Estimates from a network trained on simulations (not simulated directly).

Calculations on Al on Mg's site in MgCd3Te4 [I-42m] (in the growth that favours it most) with ML-r2SCAN+rVV10 with HSE06 band edges (remark: further charges may be stable) yield a formation energy with Fermi level at valence band top (charge 0) of 0.86 eV.
Calculations on Ag at the Al position (Ag_Al) in AlSb [Pm-3m] (in the growth that favours it most) with ML-r2SCAN+rVV10 with HSE06 band edges (remark: further charges may be stable) yield a formation energy with Fermi level at valence band top (charge 0) of 0.80 eV.
Calculations on H at an interstitial site (H_i) in AgCuHgS4Si [I-4] (in the growth that favours it most) with ML-r2SCAN with HSE06 band edges (remark: further charges may be stable) yield a formation energy with Fermi level at valence band top (charge 0) of 1.82 eV.
With ML-r2SCAN with HSE06 band edges, we obtain for Si at the Ga position (Si_Ga) in ordered Ga0.75Al0.25N [P-43m] (in the growth that favours it most) (remark: further charges may be stable) a formation energy with Fermi level at valence band top (charge 0) of 1.19 eV.
Calculations on a Hg vacancy defect (Vac_Hg) in Hg11O7S5Sr [Cc] (in the growth that favours it most) with ML-r2SCAN with HSE06 band edges (remark: further charges may be stable) yield a formation energy with Fermi level at valence band top (charge 0) of 2.01 eV.
Calculations on Sm at the Ca position (Sm_Ca) in CaF3K [Pnma] (in the growth that favours it most) with ML-r2SCAN with HSE06 band edges (remark: further charges may be stable) yield a formation energy with Fermi level at valence band top (charge 0) of 1.65 eV.
With ML-r2SCAN with HSE06 band edges, we obtain for a Be vacancy defect (Vac_Be) in Be6Br3C [Ibca] (in the growth that favours it most) (remark: further charges may be stable) a formation energy with Fermi level at valence band top (charge 0) of 1.85 eV.
With ML-r2SCAN with HSE06 band edges, we obtain for H at an interstitial site (H_i) in Ga2O3 [Pbcn] (in the growth that favours it most) (remark: further charges may be stable) a formation energy with Fermi level at valence band top (charge 0) of 2.70 eV.